Estimates, from a fitted model

For each compound: ML-estimated thermal conductivity κ [W/(cm K)]; ML-estimated linear coefficient of thermal expansion [10⁻⁶/K]; ML-estimated atomic volume Ω [Å³]
barium gallium tin sulfide (BaGa₂SnS₆) = 0.0091 10.7 24.4
Eu2Hf2Se7 = 0.0097 9.7 25.3
Lu₂Y₂Dy₂Si₆O₂₁ = 0.0392 3.4 12.80
FeZnS₂O₈ = 0.0237 10.4 11.66
Ag5BiTe2Se2 = 0.00227 19.7 24.7
K12Cd2Te8PtSe2 = 0.0055 29.8 36.6
FeIO = 0.0435 17.4 21.1
lanthanum arsenide (LaAs₃) = 0.0413 12.9 23.8